Estimated by a model fitted to DFT

MgF2(110) [P4_2/mnm] covered by MgPd(100) [Pm-3m] was studied in ML-estimated r2SCAN+rVV10 (remark: this method failed a lab check: work of separation), where its work per unit area to separate the interface into two free surfaces equals 0.89 J m⁻².